ML estimates for real and hypothetical materials (not calculations).

nickel (001) on a B-terminated aluminum diboride (0001) substrate was studied in ML-r2SCAN+rVV10 (remark: this method failed a lab check), where its work of separation equals 4.74 J/m². Within ML-r2SCAN+rVV10, ruthenium (0001) on a disilicon dinitride oxide (010) substrate (remark: this method failed a lab check) is found to have a work of separation of 2.50 J/m². Within ML-r2SCAN+rVV10, silver (111) on a palladium silicide (10−11) substrate (remark: this method failed a lab check) is found to have a work of separation of 2.16 J/m². Within ML-r2SCAN+rVV10, Ga(010) on La2SiO5(−101) (X1 oxyorthosilicate structure) (remark: this method failed a lab check) is found to have a work of separation of 0.84 J/m². Within ML-r2SCAN+rVV10, CuAu (101) on a potassium bromide (110) substrate (remark: this method failed a lab check) is found to have a work of separation of 0.48 J/m². CoAl(110) on LaGaO3(010) (orthorhombic perovskite structure) was studied in ML-r2SCAN+rVV10 (remark: this method failed a lab check), where its work of separation equals 2.34 J/m². Ce(001) on Sr2TiO4(001) (K2NiF4 structure) was studied in ML-r2SCAN+rVV10 (remark: this method failed a lab check), where its work of separation equals 1.33 J/m². Within ML-r2SCAN+rVV10, ruthenium (0001) on a calcium fluoride (110) substrate (remark: this method failed a lab check) is found to have a work of separation of 0.60 J/m². Within ML-r2SCAN+rVV10, cobalt aluminide (110) on a Zr-terminated calcium zirconate (010) substrate (remark: this method failed a lab check) is found to have a work of separation of 1.46 J/m². Within ML-r2SCAN+rVV10, tin (100) on a calcium tungstate (112) substrate (remark: this method failed a lab check) is found to have a work of separation of 0.38 J/m². Within ML-r2SCAN+rVV10, molybdenum (110) on a ruthenium diboride (110) substrate (remark: this method failed a lab check) is found to have a work of separation of 4.99 J/m². nickel (111) on a copper aluminum oxide (01−12) substrate was studied in ML-r2SCAN+rVV10 (remark: this method failed a lab check), where its work of separation equals 1.51 J/m². titanium nitride (001) on a Ti-terminated pentatitanium trisilicide (0001) substrate was studied in ML-r2SCAN+rVV10 (remark: this method failed a lab check), where its work of separation equals 2.02 J/m². Within ML-r2SCAN+rVV10, platinum (001) on a dinickel silicide (101) substrate (remark: this method failed a lab check) is found to have a work of separation of 4.37 J/m². Within ML-r2SCAN+rVV10, sodium (110) on an α-cristobalite-structured silica (101) substrate (remark: this method failed a lab check) is found to have a work of separation of 0.20 J/m². Within ML-r2SCAN+rVV10, titanium aluminide (101) on a scandium oxide (110) substrate (remark: this method failed a lab check) is found to have a work of separation of 1.49 J/m². nickel monoaluminide (110) on a dititanium nitride (111) substrate was studied in ML-r2SCAN+rVV10 (remark: this method failed a lab check), where its work of separation equals 2.71 J/m². cadmium (0001) on a tantalum disilicide (0001) substrate was studied in ML-r2SCAN+rVV10 (remark: this method failed a lab check), where its work of separation equals 1.76 J/m². chromium (110) on a titanium monosilicide (001) substrate was studied in ML-r2SCAN+rVV10 (remark: this method failed a lab check), where its work of separation equals 3.57 J/m². Within ML-r2SCAN+rVV10, Pt(111) on MoO2(−101) (tugarinovite structure) (remark: this method failed a lab check) is found to have a work of separation of 1.29 J/m². scandium trialuminide (111) on a dimolybdenum carbide (111) substrate was studied in ML-r2SCAN+rVV10 (remark: this method failed a lab check), where its work of separation equals 3.15 J/m². In(101) on Ti-ended TiB2(0001) (aluminium diboride structure) was studied in ML-r2SCAN+rVV10 (remark: this method failed a lab check), where its work of separation equals 3.25 J/m². palladium (111) on a molybdenum monoboride (112) substrate was studied in ML-r2SCAN+rVV10 (remark: this method failed a lab check), where its work of separation equals 4.22 J/m². Within ML-r2SCAN+rVV10, chromium (110) on an osmium diboride (210) substrate (remark: this method failed a lab check) is found to have a work of separation of 4.16 J/m². Within ML-r2SCAN+rVV10, Os(0001) on Sn-ended CaSnO3(010) (orthorhombic perovskite structure) (remark: this method failed a lab check) is found to have a work of separation of 2.44 J/m². Within ML-r2SCAN+rVV10, CuAu (101) on a β-gallia-structured gallium oxide (100) substrate (remark: this method failed a lab check) is found to have a work of separation of 0.74 J/m². Within ML-r2SCAN+rVV10, osmium (0001) on an YLF (101) substrate (remark: this method failed a lab check) is found to have a work of separation of 0.53 J/m². iridium (111) on a dimolybdenum carbide (110) substrate was studied in ML-r2SCAN+rVV10 (remark: this method failed a lab check), where its work of separation equals 4.74 J/m². Within ML-r2SCAN+rVV10, palladium (001) on a N-terminated ditantalum nitride (11−21) substrate (remark: this method failed a lab check) is found to have a work of separation of 3.17 J/m². Within ML-r2SCAN+rVV10, titanium aluminide (101) on a palladium silicide (11−21) substrate (remark: this method failed a lab check) is found to have a work of separation of 3.39 J/m². Within ML-r2SCAN+rVV10, copper (001) on an yttrium tantalate (010) substrate (remark: this method failed a lab check) is found to have a work of separation of 0.72 J/m². silver (001) on a palladium silicide (0001) substrate was studied in ML-r2SCAN+rVV10 (remark: this method failed a lab check), where its work of separation equals 2.27 J/m².